Estimates from a network trained on simulations (not simulated directly).

ML-r2SCAN run on Cr₂Mn₃ (Pmn2₁) finished: sunlight absorbed by an opaque piece = 48.0 %
ML-r2SCAN run on KUO₅B (Pbcm), (010)-oriented surface, from the bulk band edges finished: electron affinity = 3.55 eV
ML-r2SCAN+U+rVV10 run on CoKCl₃ (P6₃/mmc) finished: hole mass (in the ab plane) = 3.4 m_e
ML-r2SCAN run on Sr₃Y₁₀Sb₁₄Ir₃ (P-3m1) finished: interband ε2 (0.75 eV) = 16.1